Machine-learning estimates, not calculations

Compound & Space group & Case & Theory & Remark & Result \\
\hline
ZnTe & F-43m & As on Zn's site next to Ni on Zn's site & estimated HSE06 & shallow levels aren't counted & (+/0) defect level above the top of the valence band 0.89 eV \\
beta-gallia & - & gallium–oxygen complex (Ga$_\text{i}$–O$_\text{i}$) & estimated HSE06 & - & E$_b$ ((Ga$_\text{i}$-O$_\text{i}$) (q = +3) from Ga$_\text{i}$ (q = +3) + O$_\text{i}$ (q = 0), positive if bound) 0.46 eV \\
cubic diamond (carbon) & - & cobalt–oxygen complex (Co$_\text{C}$–O$_\text{i}$) & estimated HSE06 & - & E$_b$ (neutral defects, positive if bound) 2.13 eV \\
monoclinic hafnium dioxide & - & tin–nickel complex (Sn$_\text{Hf}$–Ni$_\text{i}$) & ML-predicted HSE06 & - & E$_b$ (n-type limit, E$_F$ = E$_c$, positive if bound) 0.08 eV \\
α-quartz silicon dioxide & P3$_2$21, no. 154 & arsenic–iron complex (As$_\text{Si}$–Fe$_\text{i}$) & estimated HSE06 & shallow levels aren't counted & (2+/+) defect level above the top of the valence band 1.56 eV \\
sphalerite zinc(II) selenide & - & chlorine–silicon complex (Cl$_\text{Se}$–Si$_\text{Zn}$) & surrogate HSE06 & - & E$_b$ (E$_F$ = E$_v$ + E$_g$/2, positive if bound) -1 eV \\
diamond cubic silicon & - & aluminum–lanthanum complex (Al$_\text{Si}$–La$_\text{Si}$) & surrogate HSE06 & shallow levels aren't counted & (0/-) defect level above the top of the valence band 1.07 eV \\
cubic calcium fluoride & - & potassium–zinc complex (K$_\text{Ca}$–Zn$_\text{Ca}$) & ML-estimated HSE06 & - & E$_b$ ((K$_\text{Ca}$-Zn$_\text{Ca}$) (q = 0) from K$_\text{Ca}$ (q = 0) + Zn$_\text{Ca}$ (q = 0), positive if bound) 0.87 eV \\
monoclinic zirconium oxide & P2$_1$/c, no. 14 & titanium–beryllium complex (Ti$_\text{Zr}$–Be$_\text{i}$) & ML-predicted HSE06 & shallow levels aren't counted & (3+/2+) defect level above the top of the valence band 0.13 eV \\
corundum (aluminium oxide) & - & iodine–tellurium complex (I$_\text{O}$–Te$_\text{O}$) & ML-HSE06 & shallow levels aren't counted & (4+/3+) defect level above the top of the valence band 0.31 eV \\
HfZrO4 & Pc & Ge on Hf's site next to Mn on Hf's site, an ordered alloy & ML-HSE06 & shallow levels aren't counted & (-/2-) defect level above the top of the valence band 2.86 eV \\
cubic gallium(III) arsenide & - & vacancy–fluorine complex (Va$_\text{Ga}$–F$_\text{i}$) & surrogate HSE06 & - & E$_b$ ((Va$_\text{Ga}$-F$_\text{i}$) (q = -2) from Va$_\text{Ga}$ (q = -1) + F$_\text{i}$ (q = -1), positive if bound) 0.85 eV \\
4H-SiC & P63mc & Be on C's site next to interstitial F & ML-predicted HSE06 & - & E$_b$ ((Be$_\text{C}$-F$_\text{i}$) (q = -1) from Be$_\text{C}$ (q = 0) + F$_\text{i}$ (q = -1), positive if bound) 2.43 eV \\
zircon-type hafnium orthosilicate & - & indium–tin complex (In$_\text{Si}$–Sn$_\text{Si}$) & surrogate HSE06 & - & E$_b$ ((In$_\text{Si}$-Sn$_\text{Si}$) (q = -1) from In$_\text{Si}$ (q = -1) + Sn$_\text{Si}$ (q = 0), positive if bound) -0.09 eV \\
wurtzite zinc(II) oxide & P6$_3$mc, no. 186 & migration of the Ni$_\text{Zn}$–Va$_\text{Zn}$ pair, neutral & surrogate r2SCAN & - & migration barrier 1.22 eV \\
beta-Si3N4 & P63/m & Li on Si's site next to P on Si's site & ML-estimated HSE06 & - & E$_b$ (neutral defects, positive if bound) 5.1 eV \\
cubic indium sesquioxide & - & manganese–sodium complex (Mn$_\text{In}$–Na$_\text{In}$) & ML-predicted HSE06 & - & E$_b$ ((Mn$_\text{In}$-Na$_\text{In}$) (q = 0) from Mn$_\text{In}$ (q = +1) + Na$_\text{In}$ (q = -1), positive if bound) 1.38 eV \\
cubic yttrium(III) oxide & Ia-3, no. 206 & scandium–zirconium complex (Sc$_\text{Y}$–Zr$_\text{Y}$) & ML-HSE06 & - & E$_b$ (neutral defects, positive if bound) 0.16 eV \\
hexagonal gallium(III) nitride & - & barium–phosphorus complex (Ba$_\text{Ga}$–P$_\text{N}$) & ML-HSE06 & - & E$_b$ ((Ba$_\text{Ga}$-P$_\text{N}$) (q = +1) from Ba$_\text{Ga}$ (q = +1) + P$_\text{N}$ (q = 0), positive if bound) 0.6 eV \\
2H-molybdenum(IV) sulfide & P6$_3$/mmc, no. 194 & beryllium–hydrogen complex (Be$_\text{Mo}$–H$_\text{i}$) & surrogate HSE06 & - & E$_b$ ((Be$_\text{Mo}$-H$_\text{i}$) (q = -1) from Be$_\text{Mo}$ (q = -2) + H$_\text{i}$ (q = +1), positive if bound) 1.75 eV \\
CuAu-I ordered InGaAs2 & P-4m2 & Na on In's site next to interstitial Ni, an ordered alloy & ML-HSE06 & - & E$_b$ ((Na$_\text{In}$-Ni$_\text{i}$) (q = 0) from Na$_\text{In}$ (q = -1) + Ni$_\text{i}$ (q = +1), positive if bound) 1.53 eV \\
wurtzite beryllia & - & silicon–potassium complex (Si$_\text{O}$–K$_\text{i}$) & estimated HSE06 & shallow levels aren't counted & (0/-) defect level above the top of the valence band 4.58 eV \\
rhombohedral lanthanum aluminum oxide & R-3c, no. 167 & beryllium–vacancy complex (Be$_\text{Al}$–Va$_\text{Al}$) & ML-estimated HSE06 & - & E$_b$ ((Be$_\text{Al}$-Va$_\text{Al}$) (q = -4) from Be$_\text{Al}$ (q = -1) + Va$_\text{Al}$ (q = -3), positive if bound) -0.36 eV \\
ceria (cerium(IV) oxide) & - & selenium–hydrogen complex (Se$_\text{O}$–H$_\text{i}$) & ML-predicted HSE06 & - & E$_b$ ((Se$_\text{O}$-H$_\text{i}$) (q = +5) from Se$_\text{O}$ (q = +4) + H$_\text{i}$ (q = +1), positive if bound) -0.16 eV \\